Surrogate-model predictions

surrogate HSE run on alpha-quartz SiO2 in P3_221, No. 154, complex formed by O-site Te and O-site S finished: E_bind (positive means attraction) for (S_O-Te_O)^0 formed from S_O^0 + Te_O^0 = 0.39 eV
ML-HSE run on 4H-SiC, complex formed by Si-site vanadium and Si-site Sr finished: E_bind (positive means attraction) for (Sr_Si-vanadium_Si)^+ formed from Sr_Si^0 + vanadium_Si^+ = 0.81 eV
ML-HSE run on alpha-Al2O3 in R-3c, Fe on Al's site next to La on Al's site finished: E_bind (positive means attraction) for (Fe_Al-La_Al)^2- formed from Fe_Al^2- + La_Al^0 = 0.44 eV
estimated HSE run on wurtzite GaN in P63mc, Sr on Ga's site next to a vacancy of N finished: E_bind (positive means attraction) for Fermi level at the valence band maximum = 2.02 eV
ML-predicted HSE run on zinc-blende GaAs in F-43m, N on As's site next to interstitial Na finished: E_bind (positive means attraction) for Fermi level at the conduction band minimum = 0.13 eV
ML-estimated HSE run on monoclinic HfO2, complex formed by C at an interstitial site and Hf-site P finished: E_bind (positive means attraction) for (P_Hf-C_i)^3- formed from P_Hf^- + C_i^2- = 1.87 eV
surrogate HSE run on diamond cubic Si, complex formed by N at an interstitial site and Co at an interstitial site finished: E_bind (positive means attraction) for (Co_i-N_i)^0 formed from Co_i^+ + N_i^- = 1.56 eV
ML-HSE run on diamond-cubic Ge in Fd-3m, Zn on Ge's site next to interstitial Be finished: E_bind (positive means attraction) for (Zn_Ge-Be_i)^0 formed from Zn_Ge^2- + Be_i^2+ = 1.58 eV